Task: estimate the ML-r2SCAN+rVV10 result for Pt(110) (Fm-3m)/K2MgH4(001) (I4/mmm).
Answer: dipole potential step across the interface 4.36 eV

Task: estimate the ML-r2SCAN+rVV10 result for Pm-3m BaNbO3(111) on Pnma YScO3(100).
Answer: dipole potential step across the interface 1.24 eV

Task: estimate the ML-r2SCAN+rVV10 result for P42/mnm IrO2(100) on Pnma BaSi2O5(100).
Answer: dipole potential step across the interface 1.57 eV

Task: estimate the ML-r2SCAN+rVV10 result for CuBSe2(101) (I-42d)/RbBr(100) (Fm-3m).
Answer: dipole potential step across the interface 1.27 eV

Q: What does ML-r2SCAN+rVV10 give for R-3m KNdTe2(0001) on Fm-3m BaO(100)?
A: The dipole potential step across the interface is -0.59 eV.

Task: estimate the ML-r2SCAN+rVV10 result for Ir(110) (Fm-3m)/Sb2S3(101) (Pnma).
Answer: dipole potential step across the interface -0.40 eV

Q: What does ML-r2SCAN+rVV10 give for Fd-3m MgAl2O4(110) on P63/mmc MoSe2(0001), fit 2?
A: The dipole potential step across the interface is 0.17 eV.

Task: estimate the ML-r2SCAN+rVV10 result for NaCl(100) (Fm-3m)/ScAlN2(100) (Pmc21) [wurtzite (11-20)].
Answer: dipole potential step across the interface -0.81 eV

Q: What does ML-r2SCAN+rVV10 give for Ia-3 In2O3(110) on Pa-3 MgTe2(100)?
A: The dipole potential step across the interface is -0.82 eV.

Q: What does ML-r2SCAN+rVV10 give for HfTe5(010) (Cmcm)/GaAs(111)A (F-43m), fit 2?
A: The dipole potential step across the interface is -0.05 eV.

Q: What does ML-r2SCAN+rVV10 give for YSi(010) (Cmcm)/Bi2O2Se(103) (I4/mmm)?
A: The dipole potential step across the interface is -1.48 eV.

Q: What does ML-r2SCAN+rVV10 give for C(0001) (P63/mmc)/GaAs(111)B (F-43m), fit 2?
A: The dipole potential step across the interface is -0.80 eV.

Q: What does ML-r2SCAN+rVV10 give for AgInSe2(101) (I-42d)/SrTiO3(100) (Pm-3m)?
A: The dipole potential step across the interface is 1.04 eV.

Q: What does ML-r2SCAN+rVV10 give for MgO(100) (Fm-3m)/Bi2SiO5(110) (Cmc21)?
A: The dipole potential step across the interface is 0.30 eV.

Task: estimate the ML-r2SCAN+rVV10 result for Bi2Te2Se(0001) (R-3m)/CdBr2(0001) (P63mc) [4H polytype].
Answer: dipole potential step across the interface 0.05 eV

Task: estimate the ML-r2SCAN+rVV10 result for I-42d CuInSe2(101) on P3121 GeO2(10-10).
Answer: dipole potential step across the interface -1.34 eV

Q: What does ML-r2SCAN+rVV10 give for Cu3AsS4(010) (Pmn21)/Cu2O(111) (Pn-3m), fit 2?
A: The dipole potential step across the interface is 0.30 eV.

Task: estimate the ML-r2SCAN+rVV10 result for Fm-3m KCl(110) on F-43m Li2AgSb(110).
Answer: dipole potential step across the interface -1.97 eV

Q: What does ML-r2SCAN+rVV10 give for R-3c IrF3(01-12) on F-43m GaP(100)?
A: The dipole potential step across the interface is 2.21 eV.

Q: What does ML-r2SCAN+rVV10 give for Bi2SiO5(110) (Cmc21)/ZrO2(110) (Fm-3m), fit 3?
A: The dipole potential step across the interface is -0.41 eV.

Q: What does ML-r2SCAN+rVV10 give for GaF3(10-14) (R-3c)/As2Te3(001) (C2/m)?
A: The dipole potential step across the interface is 1.98 eV.

Q: What does ML-r2SCAN+rVV10 give for ZrSi2(001) (Cmcm)/CaSb2O6(10-11) (P-31m)?
A: The dipole potential step across the interface is -0.13 eV.

Q: What does ML-r2SCAN+rVV10 give for ScB2(0001) (P6/mmm)/Ge3N4(10-10) (P31c)?
A: The dipole potential step across the interface is 0.24 eV.

Task: estimate the ML-r2SCAN+rVV10 result for Hf(0001) (P63/mmc)/Cu2CdSnS4(001) (I-42m).
Answer: dipole potential step across the interface -0.30 eV

Task: estimate the ML-r2SCAN+rVV10 result for Cu(100) (Fm-3m)/Y2O3(110) (Ia-3).
Answer: dipole potential step across the interface 2.17 eV

Q: What does ML-r2SCAN+rVV10 give for Fm-3m MgO(100) on R-3m NiCl2(0001)?
A: The dipole potential step across the interface is -0.18 eV.

Task: estimate the ML-r2SCAN+rVV10 result for Cs2O(0001) (R-3m)/GaS(0001) (P63/mmc).
Answer: dipole potential step across the interface -2.20 eV

Task: estimate the ML-r2SCAN+rVV10 result for YSF(10-10) (P63/mmc)/BeO(11-20) (P63mc).
Answer: dipole potential step across the interface 0.05 eV

Q: What does ML-r2SCAN+rVV10 give for P-3m1 BaMg2Sb2(0001) on P-3m1 Ho2O2Se(01-11)?
A: The dipole potential step across the interface is 0.25 eV.

Task: estimate the ML-r2SCAN+rVV10 result for TiN(100) (Fm-3m)/CuAlTe2(110) (I-42d).
Answer: dipole potential step across the interface -1.76 eV

Task: estimate the ML-r2SCAN+rVV10 result for Mo2C(010) (Pbcn)/AlAs(110) (F-43m).
Answer: dipole potential step across the interface -0.24 eV

Task: estimate the ML-r2SCAN+rVV10 result for C(111) (Fd-3m)/Cu2GeS3(010) (Cc).
Answer: dipole potential step across the interface 0.65 eV